Machine-learning estimates, not calculations

Nb3Au(100) with a V2C(110) overlayer by surrogate r²SCAN+rVV10 → work of interfacial separation 4.7 J/m^2